{"compound": "orthorhombic TiNb5GeSb", "space_group": "Pmm2, no. 25", "method": "ML-DFT-r2SCAN", "lowest plasmon [eV]": 20}
{"compound": "monoclinic RbAgYF6", "space_group": "C2, no. 5", "method": "ML-r2SCAN+rVV10", "volume [Å³ per atom]": 19}
{"compound": "orthorhombic K2MgTe2", "space_group": "Ibam, no. 72", "method": "ML-DFT-r2SCAN", "highest phonon frequency [cm-1]": 287}
{"compound": "orthorhombic BeGeN2", "space_group": "Pna21, no. 33", "method": "ML-DFT-r2SCAN", "predicted least direct gap slope with log volume [eV]": -6.5}
{"compound": "orthorhombic TbZnNi", "space_group": "Cmcm, no. 63", "method": "ML-DFT-r2SCAN", "bulk over shear modulus": 2.4}
{"compound": "tetragonal IrCa3Al4", "space_group": "P4/mmm, no. 123", "method": "ML-DFT-r2SCAN", "elastic constant (C11) [GPa]": 86}
{"compound": "K2Bi2S3F2", "space_group": "C2/m", "method": "ML-r2SCAN+rVV10 shifted to the HSE06 gap", "efficiency of an ideal solar cell 0.5 μm thick by direct absorption [%]": 18}
{"compound": "orthorhombic Ni5Cd3", "space_group": "Cmmm, no. 65", "method": "ML-DFT-r2SCAN", "size of the spin polarisation at Fermi level [%]": 40}
{"compound": "LiNH2", "space_group": "I-4", "method": "ML-DFT-r2SCAN", "widest phonon gap [cm-1]": 1935}
{"compound": "ErCrO3", "space_group": "Pnma", "method": "ML-r2SCAN+U", "distance to the next valence band of its spin [eV]": 0.00}
{"compound": "rhombohedral Al2HgAs2S", "space_group": "R3m, no. 160", "system": "at 300 K", "method": "ML-DFT-r2SCAN", "median free path (heat carriers) [nm]": 17}
{"compound": "triclinic CsTl2Sb2Cl9", "space_group": "P1, no. 1", "method": "ML-r2SCAN+rVV10", "distance to the next valence band [eV]": 0.50}
{"compound": "CdAl4As4S", "space_group": "R3m", "method": "ML-DFT-r2SCAN", "birefringence": 0.05}
{"compound": "orthorhombic RbBaPO4", "space_group": "Pnma, no. 62", "method": "ML-r2SCAN shifted to the HSE06 gap", "refractive index at 589 nm (along c)": 1.7}
{"compound": "Gd2Ni9GeAs2P2", "space_group": "I4/m", "method": "ML-DFT-r2SCAN", "interband ε2 (1.5 eV)": 22}
{"compound": "monoclinic ordered Sr3BiSb0.5P0.5", "space_group": "P21/c, no. 14", "method": "ML-r2SCAN+rVV10", "bulk over shear modulus": 2.1}
{"compound": "tetragonal Nb3Ge5", "space_group": "P-4n2, no. 118", "method": "ML-DFT-r2SCAN", "reflectance (650 nm) [%]": 53}
{"compound": "monoclinic SrIrIn", "space_group": "C2/m, no. 12", "method": "ML-DFT-r2SCAN", "log moment slope with log volume": 1.7}
{"compound": "monoclinic Ni4CaO5", "space_group": "C2/m, no. 12", "method": "ML-DFT-r2SCAN", "vibrational free energy (298 K) [meV/atom]": 34}
{"compound": "monoclinic Nb2SiTe4", "space_group": "P21/c, no. 14", "method": "ML-DFT-r2SCAN", "density [g/cm³]": 6.5}
{"compound": "monoclinic Cu2ZnSiTe3S", "space_group": "Cm, no. 8", "system": "Al substitutional on Si", "method": "ML-r2SCAN with HSE06 band edges", "remark": "further charges may be stable", "transition level below conduction band (0/-1) [eV]": 1.1}
{"compound": "monoclinic Rb2Te3USe6", "space_group": "P21/c, no. 14", "method": "ML-r2SCAN+rVV10", "formation energy with spin-orbit coupling [eV/atom]": -0.9}
{"compound": "tetragonal La2AuGa3Ge4", "space_group": "P-4m2, no. 115", "method": "ML-DFT-r2SCAN", "highest plasma frequency [eV]": 5.4}
{"compound": "tetragonal La2RuPt3Al4", "space_group": "P-4m2, no. 115", "method": "ML-DFT-r2SCAN", "cohesive energy [eV/atom]": 5.7}